Estimates, from a fitted model

For each compound: ML-estimated lattice constant a [nm]; ML-estimated shear modulus [GPa]; ML-estimated linear thermal expansion coefficient [ppm/K]
GdFe3C [Pm-3m] = 0.424, 81, 9
Gd4Pd1.21Mg0.79 [F-43m] = 1.09, 19.3, 15
Nb0.43Mo0.57B2 [P6/mmm] = 0.305, 197, 7.0
BaEu0.5Gd0.5TiFeO6 [Pm-3m] = 0.414, 77, 9
SrB2Ru3 [P6/mmm] = 0.566, 90, 9
HgDy2Se4 [Fd-3m] = 1.14, 20.1, 7.8
BaP2Sn2O8 [R-3] = 0.70, 25.9, 14
FePtAuCr [Fm-3m] = 0.439, 58, 12
NbNiAgSn [F-43m] = 0.66, 36.3, 13
Ga0.61Pd0.4324F0.0276Co0.93 [Pm-3m] = 0.371, 59, 14
K9CrW6O24 [R-3c] = 1.09, 19.3, 21
LuCoIn [F-43m] = 0.75, 44.2, 13
KAgGe2N2 [R-3] = 0.66, 34.0, 16